Task: estimate the ML-r2SCAN with HSE06 band edges result for Ga$_2$AsP(110) covered by PtIn$_2$ (remark: this method failed a lab check).
Answer: n-type SBH 1.24 eV